Machine-learning estimates, not calculations

compound, method, remark, work of separation W_sep [J/m^2]
Rh (111)/Hf-terminated SrHfO3 (010) (orthorhombic perovskite structure) interface, ML-estimated r2SCAN+rVV10, this method failed a lab check: a work of adhesion's change between two substrates, 1.7
ScPtSb (110)/Cu3NbS4 (110) interface, ML-estimated r2SCAN+rVV10, -, 1.2
Ta (110)/ZrO2 (110) (polar orthorhombic hafnia structure) interface, ML-estimated r2SCAN+rVV10, this method failed a lab check: a work of adhesion's change between two substrates, 2.4
Ti5Te4 (110)/Bi2O3 (010) interface, ML-estimated r2SCAN+rVV10, this method failed a lab check: work of separation, 0.6
Pb (111)/MoB (112) (α-MoB structure) interface, ML-estimated r2SCAN+rVV10, "this method has passed no lab check, and failed one on pairs that react", 1.7
I41/a CaMoO4(001) on Fd-3m La2Sn2O7(100), ML-estimated r2SCAN+rVV10, -, 0.8
YRh2 (110)/Pd7Se2 (001) interface, ML-estimated r2SCAN+rVV10, -, 3.4
Sb (0001)/V2C (111) (ζ-Fe2N structure) interface, ML-estimated r2SCAN+rVV10, "this method has passed no lab check, and failed one on pairs that react", 1.9